# Estimates from a network trained on simulations (not first-principles results)

With ML-r²SCAN and r²SCAN+rVV10, we obtain for YAgTeS (R-3m) a static relative permittivity of 15.8.
With ML-r²SCANh, we obtain for CsPb5ScO12 (C2/m) a static relative permittivity of 12.9.
Calculations on RbAuCl3 (C2/m) with ML-r²SCAN and r²SCAN+rVV10 yield a static relative permittivity of 12.0.
Calculations on CuTa2O6 (P2_1) with ML-r²SCAN yield a static relative permittivity of 38.2.
Calculations on CaLa2O4 (Fd-3m) with ML-r²SCAN yield a static relative permittivity of 17.3.
With ML-r²SCAN+U+rVV10 and HSE06, we obtain for Ac2Zn2O5 (P-3m1) a static relative permittivity of 23.6.
With ML-r²SCAN, we obtain for CuPd2F6 (Pbcn) a static relative permittivity of 6.18.
With ML-r²SCAN and r²SCAN+rVV10, we obtain for Bi2Se2S (R-3m) a static relative permittivity of 56.7.
With ML-r²SCAN+U and HSE06, we obtain for MnRbAlF6 (P42_12) a static relative permittivity of 7.3.
With ML-r²SCAN, we obtain for Cs6MgO4 (P63mc) a static relative permittivity of 11.7.
Calculations on CaNiAs2O7 (Cm) with ML-r²SCAN and HSE06 yield a static relative permittivity of 9.4.
Calculations on Mn15H26C15S2N6O4 (P-1) with ML-r²SCANh yield a static relative permittivity of 6.26.
Calculations on LaNdO3 (Pnma) with ML-r²SCANh yield a static relative permittivity of 35.7.
With ML-r²SCAN, we obtain for CuZn2IrS4 (I-4) a static relative permittivity of 12.8.
With ML-r²SCAN, we obtain for ZnPb(SO4)3 (R3c) a static relative permittivity of 8.7.
Calculations on CaLa2F8 (C2/m) with ML-r²SCAN yield a static relative permittivity of 12.0.
Calculations on CdCa7O8 (P3m1) with ML-r²SCAN+rVV10 yield a static relative permittivity of 11.9.
With ML-r²SCAN, we obtain for HfGeO4 (P2_12_12_1) a static relative permittivity of 16.1.
With ML-r²SCAN+rVV10, with PBEsol+U's ε∞, we obtain for LiTiAl2S5 (P-4) a static relative permittivity of 9.8.
Calculations on CuInSiS4 (I-4) with ML-r²SCAN and r²SCAN+rVV10 yield a static relative permittivity of 8.7.
Calculations on KSnBr3 (Pnma) with ML-r²SCAN and r²SCAN+rVV10 yield a static relative permittivity of 17.4.
Calculations on Ca2Ni(OH)6 (P21/c) with ML-r²SCAN+U+rVV10 and HSE06 yield a static relative permittivity of 10.9.
With ML-r²SCAN+U, with HSE06's ε∞, we obtain for Li4TaVO6 (C2) a static relative permittivity of 22.1.
With ML-r²SCAN+U and HSE06, we obtain for CuCoF4 (I4/mcm) a static relative permittivity of 7.7.